Machine-learning estimates, not calculations

crystal  space group  system  functional  result
α-Al2O3  -  calcium in place of one aluminum atom next to a Co_i interstitial  estimated HSE06  binding energy of the 0 complex 0.69 eV
monoclinic HfO2  -  interstitial Cu next to interstitial Cu  ML-predicted HSE06  binding energy of the complex formed via Cu_i(+2) + Cu_i(+2) → Cu_i–Cu_i(+4) -0.65 eV
wurtzite GaN  P63mc  Mn occupying one Ga site directly beside Y on the Ga sublattice  ML-predicted HSE06  binding energy (positive if they attract) (Mn_Ga(-1) + Y_Ga(0) → Mn_Ga–Y_Ga(-1)) 0.08 eV
wurtzite AlN  P63mc  Mn on the Al sublattice in the first coordination shell of a single Li atom replacing Al  surrogate HSE06  binding energy (positive if they attract) (between neutral defects) 1.6 eV
4H-SiC  -  nearest-neighbour configuration of one Na atom in an interstitial position and one Cl atom in place of a host C atom  ML-predicted HSE06  binding energy (positive if they attract) (between neutral defects) 1.47 eV
monoclinic ZrO2  -  nearest-neighbor pair of a H atom at an interstitial site and Se substituting for O  surrogate HSE06  neutral binding energy 0.34 eV
bixbyite In2O3  -  Ca_In-O_i complex  estimated HSE06  E_B (neutral) 1.51 eV
β-Ga2O3  -  K on Ga's site next to interstitial Be  surrogate HSE06  binding energy with pair and constituents neutral 7.47 eV